Surrogate-model predictions

Crystal & Symmetry & System & Method & Remark & Result \\
\hline
4H-CSi & - & Ge dopant on a C site neighboring a vanadium dopant on a Si site & ML-predicted HSE06 & - & E$_{bind}$ (Fermi energy at the valence band edge, positive means attraction) 0.58 eV \\
CaF2 & Fm-3m & N on F's site next to P on Ca's site & ML-HSE06 & shallow levels aren't counted & ε(3−/5−) − E$_v$ 8.73 eV \\
InGaAs2 & P-4m2 & Mn migration by the interstitial mechanism, ordered zinc-blende, charge 0 & estimated r2SCAN & - & migration barrier 0.34 eV \\
monoclinic GaInO$_4$Zn & P2/m, #10 & F$_{\mathrm{i}}$-Mn$_{\mathrm{i}}$ associate, compositionally ordered alloy & ML-HSE06 & - & E$_{bind}$ (Fermi energy at the valence band edge, positive means attraction) 0.27 eV \\
β-Ga$_2$O$_3$ & C2/m, #12 & interstitial vanadium diffusion, q = +5 & ML-predicted HSE06 & - & migration barrier 1.18 eV \\
hexagonal GaN & - & Hf$_{\mathrm{Ga}}$-P$_{\mathrm{N}}$ associate & surrogate HSE06 & - & E$_{bind}$ (Fermi energy at the valence band edge, positive means attraction) -0.38 eV \\
zinc-blende GaP & F$\bar{4}$3m, #216 & Se$_{\mathrm{P}}$-Li$_{\mathrm{i}}$ associate & estimated HSE06 & shallow levels aren't counted & ε(2+/0) − E$_v$ 2.1 eV \\
monoclinic HfO$_2$ & P2$_1$/c, #14 & Ba dopant on a Hf site neighboring vanadium in an interstitial position & surrogate HSE06 & shallow levels aren't counted & ε(2−/3−) − E$_v$ 5.33 eV \\
alpha-Al2O3 & R-3c & vacancy of O next to interstitial Co & surrogate HSE06 & - & E$_{bind}$ (v$_{\mathrm{O}}^{2+}$ + Co$_{\mathrm{i}}^{2+}$ -> (v$_{\mathrm{O}}$-Co$_{\mathrm{i}}$)$^{4+}$, positive means attraction) -1.13 eV \\
cubic Sc2O3 & Ia-3 & B on Sc's site next to Cu on Sc's site & surrogate HSE06 & - & E$_{bind}$ (B$_{\mathrm{Sc}}^{2-}$ + Cu$_{\mathrm{Sc}}^{2-}$ -> (B$_{\mathrm{Sc}}$-Cu$_{\mathrm{Sc}}$)$^{4-}$, positive means attraction) -0.07 eV \\
diamond-cubic Ge & Fd$\bar{3}$m, #227 & Be$_{\mathrm{Ge}}$-Ni$_{\mathrm{i}}$ associate & ML-estimated HSE06 & shallow levels aren't counted & ε(0/−) − E$_v$ 0.02 eV \\
β-N$_4$Si$_3$ & - & Ge$_{\mathrm{Si}}$-Zr$_{\mathrm{Si}}$ associate & ML-HSE06 & shallow levels aren't counted & ε(0/2−) − E$_v$ 4.39 eV \\
HfSiO4 & I41/amd & In on Hf's site next to In on Si's site & ML-predicted HSE06 & - & E$_{bind}$ (neutral pair from neutral constituents, positive means attraction) 0.67 eV \\
wurtzite BeO & P63mc & vacancy of Be next to interstitial N & ML-predicted HSE06 & - & E$_{bind}$ (v$_{\mathrm{Be}}^{2-}$ + N$_{\mathrm{i}}^{+}$ -> (v$_{\mathrm{Be}}$-N$_{\mathrm{i}}$)$^{-}$, positive means attraction) 3.83 eV \\
monoclinic ZrO2 & P21/c & W on Zr's site next to interstitial K & ML-predicted HSE06 & shallow levels aren't counted & ε(0/−) − E$_v$ 4.98 eV \\
h-BN & P63/mmc & As on B's site next to interstitial H & surrogate HSE06 & shallow levels aren't counted & ε(3+/+) − E$_v$ 0.13 eV \\
bixbyite In$_2$O$_3$ & - & Mn$_{\mathrm{i}}$-O$_{\mathrm{i}}$ associate & surrogate HSE06 & shallow levels aren't counted & ε(4+/3+) − E$_v$ 0.2 eV \\
quartz (O$_2$Si) & P3$_2$21, #154 & S$_{\mathrm{O}}$-F$_{\mathrm{i}}$ associate & ML-HSE06 & - & E$_{bind}$ (Fermi energy at mid-gap, positive means attraction) 0.57 eV \\
C & Fd-3m & As on C's site next to Cd on C's site & ML-predicted HSE06 & - & E$_{bind}$ (As$_{\mathrm{C}}^{+}$ + Cd$_{\mathrm{C}}^{-}$ -> (As$_{\mathrm{C}}$-Cd$_{\mathrm{C}}$)$^{0}$, positive means attraction) 1.48 eV \\
zinc-blende SeZn & - & C$_{\mathrm{Se}}$-Co$_{\mathrm{i}}$ associate & estimated HSE06 & shallow levels aren't counted & E$_c$ − ε(2+/+) 2.39 eV \\
ordered ferroelectric HfO$_4$Zr & Pc, #7 & N$_{\mathrm{i}}$ migration, q = -1 & ML-predicted HSE06 & - & migration barrier 1.03 eV \\
rock-salt NTi & Fm$\bar{3}$m, #225 & Ga–vacancy pair moving on the N sublattice & ML-estimated r2SCAN & - & migration barrier 3.6 eV \\
ceria (CeO2) & Fm-3m & C on Ce's site next to interstitial F & ML-predicted HSE06 & shallow levels aren't counted & ε(0/−) − E$_v$ 1.12 eV \\
zinc-blende AlAs & - & Zn$_{\mathrm{Al}}$-Mn$_{\mathrm{i}}$ associate & surrogate HSE06 & shallow levels aren't counted & ε(+/0) − E$_v$ 0.91 eV \\
La2O3 & P-3m1 & Sn migration by the interstitial mechanism, hexagonal, charge +2 & ML-HSE06 & - & migration barrier 1.09 eV \\
α-quartz GeO$_2$ & - & Hf$_{\mathrm{Ge}}$-Mg$_{\mathrm{Ge}}$ associate & ML-estimated HSE06 & shallow levels aren't counted & ε(+/0) − E$_v$ 0.8 eV \\
2H-MoS2 & P63/mmc & P on S's site next to interstitial Fe & ML-HSE06 & - & E$_{bind}$ (neutral pair from neutral constituents, positive means attraction) 1.95 eV \\
SiGe & F-43m & La migration by the interstitial mechanism, ordered zinc-blende, charge +3 & surrogate HSE06 & - & migration barrier 1.66 eV \\
rutile O$_2$Ti & - & I$_{\mathrm{O}}$-N$_{\mathrm{i}}$ associate & ML-predicted HSE06 & shallow levels aren't counted & E$_c$ − ε(7+/6+) 3.24 eV \\
2H-AlN & - & In$_{\mathrm{Al}}$-N$_{\mathrm{i}}$ associate & ML-predicted HSE06 & - & E$_{bind}$ (In$_{\mathrm{Al}}^{0}$ + N$_{\mathrm{i}}^{2+}$ -> (In$_{\mathrm{Al}}$-N$_{\mathrm{i}}$)$^{2+}$, positive means attraction) -0.07 eV \\
c-Si & - & Ag$_{\mathrm{Si}}$-O$_{\mathrm{i}}$ associate & surrogate HSE06 & shallow levels aren't counted & E$_c$ − ε(+/0) 0.84 eV \\
tetragonal OSn & - & Hf$_{\mathrm{Sn}}$-Fe$_{\mathrm{i}}$ associate & estimated HSE06 & - & E$_{bind}$ (Fermi energy at the conduction band edge, positive means attraction) 0.2 eV \\